Estimates for ideal, clean interfaces

ML-predicted r2SCAN+rVV10 run on CuAu(101) on HfN(001) (rock salt structure) (remark: this method has passed no lab check, and failed one on pairs that react) finished: work of separation W_sep = 2.7 J/m^2
ML-predicted r2SCAN+rVV10 run on Fm-3m Au(100) on a Pm-3m LaPd3(100) substrate finished: work of separation W_sep = 3.4 J/m^2
ML-predicted r2SCAN+rVV10 run on P-43m Cu3TaSe4(110) on a Cc Cu2GeSe3(010) substrate finished: work of separation W_sep = 0.7 J/m^2
ML-predicted r2SCAN+rVV10 run on Fm-3m TbAs(100) on a P-3m1 SrZn2As2(10-11) substrate (remark: this method failed a lab check: work of separation) finished: work of separation W_sep = 0.8 J/m^2
ML-predicted r2SCAN+rVV10 run on P4/mcc TaTe4(110) on a Fm-3m Co2MnSi(110) substrate finished: work of separation W_sep = 1.6 J/m^2
ML-predicted r2SCAN+rVV10 run on P63/mmc Tc(0001) on a Fd-3m Ge(111) substrate (remark: this method failed a lab check: work of separation) finished: work of separation W_sep = 2.8 J/m^2
ML-predicted r2SCAN+rVV10 run on Cmcm YSi(001) on Fm-3m Ag(100) finished: work of separation W_sep = 1.8 J/m^2
ML-predicted r2SCAN+rVV10 run on Fm-3m Rh(100) on a Pnma Cd2GeAs4(001) substrate (remark: this method failed a lab check: work of separation) finished: work of separation W_sep = 2.7 J/m^2